Estimated by a model fitted to DFT

surrogate DFT-HSE06 gives the Sn-N pair (Sn(Si)–N(C)) in 4H-SiC (#186) (remark: shallow levels aren't counted) a transition level above valence band (+1/-1) of 2.95 eV.